Learned estimates of DFT results for materials that may not exist (not simulated directly).

compound, symmetry, case, functional, result
Tl3YBi2S6, C2/m, (100) surface, ML-RPBE, adsorption energy of C by RPBE 4.80 eV
(112)-oriented tetragonal Si3AsPd4Au4 surface, P42/mmc, -, ML-RPBE, adsorption energy of H by RPBE -0.14 eV
orthorhombic MnFe2Si3 (manganese iron silicide), Cmmm, (131) surface, ML-RPBE, adsorption energy of O by RPBE -0.45 eV
(01-13)-oriented trigonal V2ErK3O8 surface, -, -, ML-RPBE, adsorption energy of OH by RPBE 1.62 eV
(212)-oriented tetragonal V-Ru-Rh compound VRuRh2 surface, P4/mmm, -, ML-RPBE, adsorption energy of S by RPBE -2.50 eV
monoclinic Hg2In2Te5 (mercury indium telluride), C2, (001) surface, ML-RPBE, adsorption energy of H by RPBE 0.96 eV
(010)-oriented orthorhombic Cu2SiSe3 surface, Imm2, -, ML-RPBE, adsorption energy of CH3 by RPBE 1.16 eV
(101)-oriented tetragonal Ti-Pt-Y compound Ti4Pt2Y3 surface, I4/mmm, -, an ML model of the study of adsorption in HSE06 (starting from r²SCAN's structures), adsorption energy of F by HSE06 -3.09 eV
cubic LiMgP (lithium magnesium phosphide), P-43m, (210) surface, ML-DFT (r2SCAN), adsorption energy of HCOO by r2SCAN -2.02 eV
(130)-oriented orthorhombic Zr4SiN2 surface, Cmcm, -, ML-DFT (r2SCAN), adsorption energy of CO by r2SCAN -2.80 eV
(11-22)-oriented hexagonal Cr-Zn compound CrZn surface, P63/mmc, -, ML-DFT (r2SCAN), adsorption energy of OOH by r2SCAN 2.58 eV
(210)-oriented cubic Mn-Cu-Ni compound MnCuNi2 surface, Pm-3m, -, an ML model of the study of adsorption in HSE06 (starting from r²SCAN's structures), adsorption energy of CO by HSE06 -1.84 eV
(0001)-oriented rhombohedral Ir-Cu compound Ir5Cu2 surface, R-3m, -, ML-RPBE, adsorption energy of H by RPBE -0.27 eV
orthorhombic Nb2P5 (niobium phosphide), Pnma, (102) surface, ML-RPBE, adsorption energy of H by RPBE -0.13 eV
(-212)-oriented triclinic Zn3Y6O2N2S6F2 surface, P-1, -, "ML-BEEF-vdW, on RPBE's structures", adsorption energy of O by BEEF-vdW 0.90 eV
(100)-oriented tetragonal VPr2SbO8 surface, I-4m2, -, an ML model of the study of adsorption in HSE06 (starting from r²SCAN's structures), adsorption energy of OH by HSE06 2.32 eV
(10-12)-oriented hexagonal Y-Au-Zn compound YAu2Zn3 surface, P6/mmm, -, ML-RPBE, adsorption energy of H by RPBE -0.16 eV
MgHf2Ir2, P4/mbm, (310) surface, ML-DFT (r2SCAN), adsorption energy of O by r2SCAN -2.73 eV
(11-23)-oriented rhombohedral Ga4Zn2O7F surface, R3m, -, ML-DFT (r2SCAN), adsorption energy of H by r2SCAN -0.28 eV
tetragonal Fe5Ge3 (iron germanide), I-4, (001) surface, ML-RPBE, adsorption energy of Cl by RPBE -0.98 eV
orthorhombic Ni4ZnO5 (nickel zinc oxide), Cmc21, (110) surface, ML-DFT (r2SCAN), adsorption energy of F by r2SCAN 0.33 eV
Sc4SnCBi, Cmcm, (150) surface, ML-RPBE, adsorption energy of COOH by RPBE -2.08 eV
Co2NbAl, Fm-3m, (110) surface, ML-DFT (r2SCAN), adsorption energy of H by r2SCAN -0.96 eV
(10-10)-oriented hexagonal Sr-Cu compound SrCu5 surface, P6/mmm, -, an ML model of the study of adsorption in HSE06 (starting from r²SCAN's structures), adsorption energy of H by HSE06 -0.64 eV
tetragonal BiTh2TaO8 (bismuth thorium tantalum oxide), I-42m, (001) surface, ML-DFT (r2SCAN), adsorption energy of H by r2SCAN 0.54 eV
hexagonal ErPtGaH2 (erbium platinum gallium hydride), P63/mmc, (10-12) surface, ML-RPBE, adsorption energy of Cl by RPBE -1.85 eV
TaC, Fm-3m, (100) surface, ML-DFT (r2SCAN), adsorption energy of H by r2SCAN 0.03 eV
tetragonal Ti2CuP3 (titanium copper phosphide), P-4m2, (110) surface, ML-RPBE, adsorption energy of O by RPBE -0.50 eV
(100)-oriented monoclinic Y-Pd-Sn compound Y2PdSn surface, P21/m, -, an ML model of the study of adsorption in HSE06 (starting from r²SCAN's structures), adsorption energy of HCOO by HSE06 -3.44 eV
hexagonal PuScB4 (plutonium scandium boride), P6/mmm, (0001) surface, ML-RPBE, adsorption energy of H by RPBE -0.91 eV
(100)-oriented tetragonal Ga4Ba13Te7P6S3 surface, I-42d, -, an ML model of the study of adsorption in HSE06+D4 (starting from r²SCAN+rVV10's structures), adsorption energy of CO by HSE06+D4 -0.59 eV
(001)-oriented tetragonal Ti4Ta3Sc2C3N6 surface, I4/mmm, -, an ML model of the study of adsorption in HSE06 (starting from r²SCAN's structures), adsorption energy of H by HSE06 0.17 eV